To the reader: each result here is what a machine-learned model estimates the named functional would give, not a calculation or measurement. Some random noise has been added.

If you need the incremental interstitial binding energy for a cluster of one Se substituted next to a vacancy in silicon (Si) after capturing an extra N atom between lattice sites (remark: all defects neutral), surrogate HSE06 gives 4.38 eV.
Density functional theory with surrogate HSE06 puts the binding energy (positive if they attract) (between neutral defects) for the iron–fluorine complex (Fe_i–F_i) in elemental silicon-I at 0.5 eV.
Note that the surrogate HSE06 interstitial binding energy (relative to the existing neutral cluster and a distant neutral interstitial, positive if bound) for a vacancy with two C on neighbouring lattice sites in diamond-cubic Ge (Fd-3m) with H at an interstitial site attached is 3.6 eV.
For reference, the surrogate HSE06 interstitial binding energy (relative to the existing neutral cluster and a distant neutral interstitial, positive if bound) for the Al3V cluster in diamond-cubic Ge with the B interstitial attached is 5.0 eV.
Checked the surrogate HSE06 pairing energy for neutral defects (energy released on pairing) for Ag on Ge's site next to interstitial Al in zinc-blende SiGe (F-43m, an ordered alloy) and got 2.5 eV.
At the surrogate HSE06 level, the binding energy (positive if they attract) (between neutral defects) for a vacancy of Ge next to Al on Ge's site in zinc-blende SiGe (F-43m, an ordered alloy) is 1.6 eV.
We consider an interstitial Sc atom added to a vacancy whose nearest neighbours include three Be in diamond cubic Si (Fd-3m), for which the surrogate HSE06 trapping energy (energy released when the neutral cluster binds one more neutral interstitial) is 2.91 eV.
The surrogate HSE06 functional places the neutral-interstitial binding energy for diamond cubic Si (Fd-3m) containing Cu at an interstitial site attached to the Se2V cluster at 2.80 eV.
For a system consisting of Hf on Ge's site next to interstitial S in diamond-cubic Ge (Fd-3m), the surrogate HSE06 complex binding energy for neutral defects (energy released on pairing) is about 1.6 eV.
The predicted association energy (neutral pair from neutral constituents, isolated defects minus complex) for the Ni(Ge)–In(Ge) complex in zinc-blende SiGe (F-43m, No. 216, an ordered alloy), using surrogate HSE06, is 0.5 eV.
The Eb (neutral defects, positive if bound) that surrogate HSE06 assigns to a Mo–vacancy defect pair (Mo(Ge)–V(Ge)) in diamond-cubic germanium is about 1.9 eV.
[surrogate HSE06] The Eb for neutral pair from neutral constituents (> 0 is attractive) for interstitial Al next to interstitial Cl in diamond cubic Si (Fd-3m) is 0.9 eV.
The surrogate HSE06 value of the neutral-interstitial binding energy for one Al atom in an interstitial position held at the Bi3V cluster in diamond-cubic Ge (Fd-3m) is 2.4 eV.
Within surrogate HSE06, the total cluster binding energy for the vacancy-centred SbGaV cluster in Si (remark: all defects neutral) comes to 2.84 eV.
In the surrogate HSE06 description of an interstitial Cl atom held at a single Si2V defect in diamond-cubic germanium (remark: all defects neutral), the interstitial trapping energy is 3.3 eV.
As for the complex formed by copper at the germanium position and ruthenium at the silicon position (CuGe–RuSi) in zincblende SiGe (atomically ordered alloy), the pair binding energy for neutral pair from neutral constituents (energy cost of separating the pair) with surrogate HSE06 comes out at about 0.70 eV.
